Values estimated by a neural network for possibly hypothetical materials (not simulated directly)

| formula | functional | remark | electron tunneling barrier [eV] |
|---|---|---|---|
| amorphous Ge0.6Al0.4O1.1N0.47 on GaN | ML-r2SCAN with hybrid band edges | a learned potential made the glass; this method failed a lab check | 1.24 |
| film of a-Zn0.8Sn0.2O0.87N0.22 on GaN | ML-r2SCAN with hybrid band edges | a learned potential made the glass; this method failed a lab check | -1.06 |
| amorphous Ga2Mg2O5 on monolayer WSe2 | ML-r2SCAN with hybrid band edges | a learned potential made the glass; this method failed a lab check | 0.86 |
| amorphous La2O3 on Ge | ML-r2SCAN with hybrid band edges | a learned potential made the glass; this method failed a lab check | 2.72 |
| film of a-Ti0.8La0.2O1.63N0.18 on GaN | ML-r2SCAN with hybrid band edges | a learned potential made the glass; this method failed a lab check | 0.64 |
| film of a-B0.7Ti0.3O1.15 on GaN | ML-r2SCAN with hybrid band edges | a learned potential made the glass; this method failed a lab check | 2.15 |
| film of a-Zr0.9Si0.1O2 on InGaAs2 | ML-r2SCAN with hybrid band edges | a learned potential made the glass; this method failed a lab check | 2.48 |
| amorphous Y1O1.29N0.14 on GaN | ML-r2SCAN with hybrid band edges | a learned potential made the glass; this method failed a lab check | 1.22 |